Compound  Space group  Theory  ρ(300 K) [micro-ohm cm]
Sm2AgAs2  P63/mmc  ML-DFT (r2SCAN)  60
PbPtRh  P-62m, #189  ML-DFT (r2SCAN)  42.5
Al4AuHf3Rh3  P-62m, #189  ML-DFT (r2SCAN)  50
La4AsS3  I4/mmm  ML-DFT (r2SCAN)  19.5
Ta6Si3Mo5W2  P-4m2  ML-DFT (r2SCAN)  26.8
DyGe2V2  I4/mmm, #139  ML-DFT (PBEsol)  28.8
C4RhSc6  I4/mmm, #139  ML-DFT (PBEsol)  31.2
CoIr3Be5  I4mm  ML-DFT (PBEsol)  8.4
K3Ca21Y8O32  I4/mmm  ML-DFT (r2SCAN)  32.3
manganese monosilicide  P6/mmm, #191  ML-DFT (PBEsol)  27.9
B4Sc3Se  P-6m2, #187  ML-DFT (r2SCAN)  21.1
Al8C8MnMo  P4/nmm, #129  ML-DFT (PBEsol)  59
OTm2  P4/mmm, #123  ML-DFT (r2SCAN)  53
CaZr3N4  I4/mmm  ML-DFT (PBEsol)  18.3
Pt5Y  P6/mmm, #191  ML-DFT (r2SCAN)  22.6
Mg3Si2  R-3c, #167  ML-DFT (r2SCAN)  53
Cr14MnV  Cmmm, #65  ML-DFT (r2SCAN)  22.6
GeIn3  Pm-3m, #221  ML-DFT (PBEsol)  12.9
YScFe4B4  P4/n  ML-PBEsol+SOC  65
Nb2FeBi2O8  Cm  ML-DFT (r2SCAN)  78
Ba8C4Pd  R-3m, #166  ML-DFT (r2SCAN)  96
Na3O  P-31m, #162  ML-DFT (r2SCAN)  6.4
titanium tin carbide  P63/mmc, #194  ML-DFT (r2SCAN)  14.4
Ta6Ti2B10Rh2C  Cmcm  ML-DFT (r2SCAN)  33.2
MnTe2  P-3m1  ML-DFT (PBEsol)  43.9
Hf5VC5  C2/m  ML-DFT (r2SCAN)  37.9
AuCaSb  F-43m, #216  ML-PBEsol+SOC  40.8
BaGa6  Cmcm, #63  ML-DFT (r2SCAN)  41.0
Co2PdS4  Fd-3m, #227  ML-PBEsol+SOC  61
BiCo2Hf  P63/mmc, #194  ML-DFT (r2SCAN)  67
LuN4Zr3  Pm-3m, #221  ML-DFT (r2SCAN)  14.0
In7Ir2La  I4/mmm, #139  ML-DFT (r2SCAN)  22.3